These notes report only estimates from a machine-learned model of what the named methods would give, not calculations or measurements. Some random noise has been added.

Modelling a vacant site bordered by one Sn and two Mg in substitutional positions in germanium (remark: all defects neutral) with ML-estimated HSE06, one finds that the total cluster binding energy is 3.7 eV.
For a pair of adjacent defects in litharge-type SnO comprising an extra Ti atom between lattice sites and the Al_i defect, the complex binding energy (sum of the two neutral formation energies minus that of the neutral pair) at the ML-estimated HSE06 level of theory is -1.0 eV.
ML-estimated HSE06 defect-defect binding energy for Ru substituting for W and As occupying one Se site in adjacent positions in the monolayer WSe2 lattice (remark: all defects neutral): 1.12 eV.
With exchange and correlation described by ML-estimated r2SCAN+rVV10, the relaxed work of adhesion for the Pd(001)/Al2O3(11-20) (corundum structure) stack with 4.2 atoms/nm² of C between the layers (remark: this method failed a lab check: a work of adhesion's change between two substrates) is 0.89 J/m².
